Neural-network predictions (not simulated directly)

compound  method  remark  electron barrier from the first layer into the second [eV]
β-Ga2O3/β-Al0.25In0.5Ga1.25O3 heterojunction, coherently strained to (−201)-oriented β-Al0.75In0.5Ga0.75O3  an ML model of a dielectric-dependent hybrid + spin-orbit coupling  this method failed a lab check  0.11
K0.5Ag0.5NbO3/SrZr0.25Sn0.75O3 heterojunction, coherently strained to (001)-oriented SrTiO3  an ML model of a dielectric-dependent hybrid + spin-orbit coupling  this method failed a lab check  2.10
BaZr0.75Sn0.25O3/PbHf0.25Sn0.75O3 heterojunction, coherently strained to (001)-oriented KTaO3  an ML model of a dielectric-dependent hybrid + spin-orbit coupling  this method failed a lab check  -1.56
La0.5Y0.5AlO3/La0.5Bi0.5ScO3 heterojunction, coherently strained to (001)-oriented CaTiO3  an ML model of a dielectric-dependent hybrid + spin-orbit coupling  this method failed a lab check  -1.93
YLuO3/Ba0.5Sr0.5TiO3 on Sr0.5Ca0.5Zr0.75Ti0.25O3(001)  an ML model of a dielectric-dependent hybrid + spin-orbit coupling  this method failed a lab check  -3.19
β-Al0.75In0.25GaO3/β-AlGaO3 on β-Al0.5In0.5GaO3(−201)  an ML model of a dielectric-dependent hybrid + spin-orbit coupling  this method failed a lab check  0.23
CaHfO3/PbSnO3 heterojunction, coherently strained to (001)-oriented PrScO3  an ML model of a dielectric-dependent hybrid + spin-orbit coupling  this method failed a lab check  -2.66
PbTiO3/BaSnO3 heterojunction, coherently strained to (001)-oriented SrHfO3  an ML model of a dielectric-dependent hybrid + spin-orbit coupling  this method failed a lab check  -0.60
Sr0.5Pb0.5TiO3/KTa0.5Sb0.5O3 heterojunction, coherently strained to (001)-oriented BiLuO3  an ML model of a dielectric-dependent hybrid + spin-orbit coupling  this method failed a lab check  0.60
SrSnO3/K0.5Ag0.5TaO3 heterojunction, coherently strained to (001)-oriented SrTiO3  an ML model of a dielectric-dependent hybrid + spin-orbit coupling  this method failed a lab check  -0.34
KTa0.75Nb0.25O3/K0.5Na0.5SbO3 heterojunction, coherently strained to (001)-oriented Ca0.5Pb0.5Sn0.5Ti0.5O3  an ML model of a dielectric-dependent hybrid + spin-orbit coupling  this method failed a lab check  -1.63
K0.5Ag0.5NbO3/La0.5Bi0.5ScO3 heterojunction, coherently strained to (001)-oriented SrZr0.75Sn0.25O3  an ML model of a dielectric-dependent hybrid + spin-orbit coupling  this method failed a lab check  1.49